These calculated values have been blurred a little, so none is exact.

We consider an O_i-S_O pair in α-quartz SiO2 (P3221) (remark: S_O–O_i(+2) has rearranged away from the named sites; the host may rearrange around S_O–O_i(+2)), for which the approximate PBE0 (+2/+1) charge transition level above the VBM is about 1.55 eV.
For the metastable (+5/+4) charge transition level below the CBM of a F_i-N_O pair in m-ZrO2 (remark: N_O–F_i(+4) can rearrange into a lower defect; the host may rearrange around N_O–F_i(+4); N_O–F_i can rearrange into a lower defect), approximate HSE06 yields about 5.31 eV.
Result for the HfGe2/Ga2AsSb(001) contact (remark: this method failed a lab check: a barrier's change between two contacts on one III–V crystal; this method failed a lab check: a barrier's change between two nitrides or other such compounds on Si or Ge), approximate r2SCAN with HSE06 band edges level, Φ_Bn: 0.0 eV.
The approximate HSE06 number for the change in the band offsets of Ge relative to Si0.25Ge0.75 of C substituting for Ge or Si at the interface of Ge grown on Si0.25Ge0.75(001) (incorporated dose: 1.59x10^14 at/cm2) (remark: the alloy is an ordered stand-in) is 0.00 eV.
Approximate HSE06 + SOC | Al0.5625Ga0.4375N/GaN on GaN(0001) | electron barrier from Al0.5625Ga0.4375N into GaN | -0.74 eV
Estimated grain boundary segregation free energy for scandium in rhodium at 450 K (approximate r2SCAN): -0.5 eV.
Note on an O_i-Ti_Hf pair in ferroelectric orthorhombic HfO2: pairing energy ((Ti_Hf–O_i)^{0} formed from Ti_Hf^{0} + O_i^{0}, isolated defects minus complex) with approximate HSE06 is 0.50 eV.
The approximate r2SCAN+rVV10 with HSE06 band edges result for the electron barrier from HfS2 into HfNI of HfNI on HfS2 is 1.09 eV.
